Machine-learning estimates, not calculations

Pm-3m Ti3AlC(110)/Pbcn Mo2C(010) interface
functional: estimated r²SCAN+rVV10
work of separation W_sep: 4.91 J/m^2

P42/mnm TiO2(100)/Fm-3m AgBr(100) interface
functional: estimated r²SCAN+rVV10
work of separation W_sep: 0.34 J/m^2

P-31c Ti3O(0001)/P6/mmm TaB2(0001) interface
functional: estimated r²SCAN+rVV10
work of separation W_sep: 7.98 J/m^2

Pnma Co2Si(001) on Pnnm InS(010)
functional: estimated r²SCAN+rVV10
remark: this method failed a lab check: work of separation
work of separation W_sep: 2.35 J/m^2

I4/mmm NbPd3(112)/P63/mmc V2GaC(10-10) interface
functional: estimated r²SCAN+rVV10
work of separation W_sep: 2.6 J/m^2

P-3m1 SrMg2N2(0001)/R-3m B6P(0001) interface
functional: estimated r²SCAN+rVV10
work of separation W_sep: 2.05 J/m^2

P63/mmc ZrNi3(10-10)/Im-3m Na(100) interface
functional: estimated r²SCAN+rVV10
work of separation W_sep: 1.42 J/m^2

Pm-3m ScPt(110)/P63/mmc WS2(0001) interface
functional: estimated r²SCAN+rVV10
remark: this method failed a lab check: work of separation
work of separation W_sep: 0.88 J/m^2

P-62m Pd2Si(10-10) on P63mc CdS(10-10)
functional: estimated r²SCAN+rVV10
remark: this method failed a lab check: work of separation
work of separation W_sep: 1.11 J/m^2

R-3m MoB2(10-14)/P4mm BaTiO3(100) interface
functional: estimated r²SCAN+rVV10
remark: this method failed a lab check: work of separation
work of separation W_sep: 1.65 J/m^2

P63/mmc Tm(0001)/C2/m TaSb2(20-1) interface
functional: estimated r²SCAN+rVV10
work of separation W_sep: 2.68 J/m^2

Fm-3m NaCl(110)/Fm-3m KF(100) interface
functional: estimated r²SCAN+rVV10
work of separation W_sep: 0.35 J/m^2